Neural-network predictions for possibly hypothetical materials (not simulated directly):

ML-DFT-r2SCAN gives Pd8ZnP2 (C2/m) a plasma frequency of 4.1 eV.
ML-r2SCAN+rVV10 gives monoclinic CsVSe2 (C2/c) a hole mass of 4 m_e.
ML-r2SCAN+rVV10 gives the (10-14) surface of Hf2Ni3Al (P63/mmc) a work function of 3.9 eV.
ML-r2SCAN+U gives monoclinic Fe3Ni2Mn4O12 (C2/c) a bulk modulus of 173 GPa.